Properties predicted by machine learning for materials that may not exist:

ML-r2SCAN predicts that tetragonal ScIrH3 (space group No. 127) has a predicted band gap E_g of 0.00 eV.

ML-r2SCAN+rVV10 predicts that CoSi2(110) [Fm-3m] on top of P2O5(100) [Pnma] (remark: this method failed a lab check) has a work of separation (WoS) of 0.15 J/m^2.

ML-HSE06 predicts that monoclinic Rb3NaIrCl4O8 (space group No. 11) has a predicted band gap E_g of 1.68 eV.

ML-r2SCAN+rVV10 with HSE06 band edges gives Gd replacing Tl in monoclinic Tl3BSe3 (space group No. 11) (remark: further charges may be stable; 4f levels left out) a trap level E_t − E_v (0/+1) of 1.17 eV.

ML-r2SCAN with HSE06 band edges gives AlGaAs2(001) covered by Pd3P (remark: this method failed a lab check) a φ_Bn of 0.98 eV.

ML-HSE06 gives rhombohedral InCrCl6 (space group No. 166) a predicted band gap E_g of 3.77 eV.

ML-r2SCAN with HSE06 band edges gives Ge on As's site in CaGeAs2 (space group I-42d) (in the growth that favours it most) (remark: further charges may be stable) a formation energy with the Fermi level at midgap of 0.83 eV.

ML-r2SCAN with HSE06 band edges gives GaP(001) covered by Mo2C (remark: this method failed a lab check) a φ_Bn of 1.13 eV.

ML-r2SCAN gives the tetragonal CrCu5Ni3S8(100) surface (space group No. 129) a WF of 5.36 eV.

ML-HSE06 on a learned potential's paths gives S migration by the vacancy mechanism in InS2BrO8 (space group C2/m) (charge: 2, path: the easiest) an E_m of 1.91 eV.

ML-r2SCAN predicts that the triclinic KPOF5(-121) surface (space group No. 2) has an ionization potential of 8.12 eV.

ML-r2SCAN+rVV10 predicts that orthorhombic RbKAuBi (space group No. 62) (temperature: 300) has a directionally averaged lattice thermal conductivity κ_l at 300 K for a monoisotopic composition (Peierls–Boltzmann equation, r2SCAN) of 0.45 W/m·K.